Output of a DFT surrogate for materials that may not exist

the GaAs/Ge<sub>0.40625</sub>Si<sub>0.59375</sub> heterojunction, pseudomorphic on GaAs(001) was studied in ML-HSE06 + SOC (remark: this method failed a lab check), where its hole barrier from the first layer into the second equals -0.15 eV.